Wherever a method is named below, the value is a machine-learned estimate of what it would give, not a calculation or measurement. Some random noise has been added.

If you need the best-site segregation energy (interface minus semiconductor interior) for interstitial Zr placed at the Pt-on-Si(100) interface (remark: an idealized interface), estimated r2SCAN gives -4.0 eV.
Estimated segregation energy (final minus initial energy as the dopant leaves the semiconductor interior for the best interface site) for substitutional Sb at the buried interface of ZrMo2-covered Si(100) (remark: an idealized interface) (estimated r2SCAN): -1.3 eV.
System: the Ta(110)-on-MoN(10-10) interface carrying C impurities at 7.8e14 cm⁻² (remark: this method has passed no lab check, and failed one on pairs that react); functional: estimated r2SCAN+rVV10; work of separation (relaxed, with the impurity staying on whichever surface gives the lower energy): 2.41 J m⁻².
In the estimated r2SCAN+rVV10 description of Ni(001) on MgO(001) with 1/2 ML of N between them (remark: this method failed a lab check: a work of adhesion's change between two substrates), the relaxed interfacial work of separation is 0.6 J m⁻².
